All values below are estimates from a machine-learned model of what the named method would give, not calculations or measurements. Some random noise has been added.

Turning to a single P atom replacing Si in the first coordination shell of S at a site normally held by N in Si3N4, the surrogate HSE06 neutral complex binding energy amounts to 2.3 eV.
With surrogate HSE06, the defect-pair binding energy (all species neutral, positive for attraction) for the Pd-on-Al substitution immediately neighbouring vanadium occupying one Al site in Al2O3 (C2/m) is 1.4 eV.
The predicted neutral-pair binding energy for a defect pair in InP with Li occupying one In site next to one Cl atom in an interstitial position, using surrogate HSE06, is 1.8 eV.
Method: surrogate HSE06; property: binding energy (neutral pair relative to its separate neutral parts, positive if bound); structure: the Cu adatom adjacent to Fe on the Mo sublattice in monolayer MoS2; value: 1.7 eV.
Surrogate HSE06 puts the pair binding energy (energy of the isolated neutral defects minus that of the neutral pair) for substitutional Bi on the Se site with one Fe atom in place of a host Zn atom as its nearest neighbour in zinc-blende ZnSe at 2.6 eV.
For the first-neighbour pair formed by one Co atom in an interstitial position and Sr at a site normally held by Ga in In0.5Ga0.5As, with In and Ga in alternate (001) planes (the real alloy is mostly random) (remark: all defects neutral), we find the surrogate HSE06 pair binding energy to be about 1.44 eV.
With surrogate HSE06, the neutral-pair binding energy (positive when the pair is more stable than its separate neutral parts) for the Na_Zn substitutional defect and an extra Pd atom between lattice sites on neighbouring sites in ZnS (F-43m) is about 2.9 eV.
Next is H at an interstitial site captured by the N monovacancy in Si2N2O (Cmc21) (remark: all defects neutral), where surrogate HSE06 puts the binding energy at about 3.99 eV.
